Crystal & Space group & Theory & Predicted band-gap energy [eV] \\
\hline
Ce5LuP2O & Fm-3m & ML-r2SCAN+rVV10 & 0.00 \\
TaVFe$_{4}$S$_{3}$O$_{3}$ & Cm & ML-r2SCAN+rVV10 & 0.03 \\